Estimates, from a fitted model

For each compound: ML-estimated band gap [electronvolts]; ML-estimated formation enthalpy per atom [eV/atom]; ML-estimated bulk modulus K [GPa]; ML-estimated highest phonon frequency [cm⁻¹]; ML-estimated hardness H [GPa]
MoO₄W is 0.91, -2.1, 250, 734, 13.9
BrCl (space group P2₁/c, No. 14) is 2.52, -0.12, 7.5, 413, 0.446
Ba₃Er₁.₉₆Nd₀.₀₄As₄S₁₆ is 2.46, -1.2, 32, 456, 2.00
Ba₀.₉₂Sr₀.₀₈Al₂B₂O₇ (space group R32, No. 155) is 6.21, -3.2, 80, 1325, 7.2
BaGeS₂ is 2.59, -1.4, 36, 335, 1.72
O₄S₃Sm₄ is 2.61, -3.2, 100, 513, 5.9
Ge₀.₆₂TePb₀.₃₈ is 0.48, -0.27, 34, 155, 0.90
AgOSbSe (space group P4/nmm, No. 129) is 1.18, -0.66, 71, 424, 1.18
Bi2K2Mo3O19Se3 is 2.96, -1.6, 40, 965, 2.99
NaCl₀.₂F₀.₈ is 9.22, -2.8, 40, 278, 0.437
W0.8Mo0.2Se2 (space group P63/mmc) is 1.59, -0.67, 49, 336, 4.25
K0.87Sr0.998Y0.001PO4.131 is 7.59, -3.0, 65, 1083, 3.12
Cs₂MgO₄Si is 6.05, -2.8, 55, 955, 4.15
Ba₃.₈Ca₀.₂As₂.₆ is 0.98, -1.2, 34, 185, 1.78
Ce₀.₉₃Bi₀.₀₇S₂ is 1.79, -2.0, 74, 343, 3.43
GaAs0.8Sb0.2 is 0.96, -0.36, 70, 264, 6.0
Tl₁.₉₂K₀.₀₈Hg₃Se₄ is 1.57, -0.30, 24, 220, 0.56
CaO₇Pt₂Sr₂ is 1.98, -2.0, 130, 661, 7.9
In₀.₃₉Fe₀.₆₁N (space group F4̄3m, No. 216) is 0.58, -0.16, 140, 646, 6.6
As₀.₁₅P₀.₈₅O₂ is 5.65, -2.2, 30, 1333, 5.1
Tl₀.₉K₀.₁Te is 0.39, -0.31, 23, 157, 0.79
BiCl₆Cs₂Cu is 2.33, -1.5, 27, 282, 1.03
MoN₃Na₃ is 2.14, -0.47, 50, 930, 3.21
NaNdSe2 is 2.84, -1.9, 39, 177, 1.71
Yb₀.₀₁Lu₃.₉₉TiSe₄O₄ is 0.27, -2.8, 80, 581, 4.98
BaPr₁.₅La₀.₅ZnS₅ is 2.61, -2.1, 61, 362, 3.15
Ba₂O₆TeZn is 3.66, -2.4, 130, 717, 7.9
In₀.₉Ga₀.₁N is 1.12, -0.14, 130, 631, 8.3
GeNaNiSe₃ is 1.22, -0.60, 31, 295, 1.96
CrOSeY is 1.10, -2.2, 90, 508, 4.65
FeAsTe is 0.28, -0.24, 100, 330, 6.3
Cs₄CuI₁₂Sb₂ is 1.25, -0.9, 13, 173, 0.70